At the ML-r²SCAN with HSE06 band edges level, ErSb on GaN(10-10) (remark: this method failed a lab check; 4f levels left out) shows a Schottky barrier height for holes of 2.39 eV.
At the ML-r2SCAN meta-GGA level, SbInO3 [Pna21] shows a magnetization M of 0.000 μ_B/atom.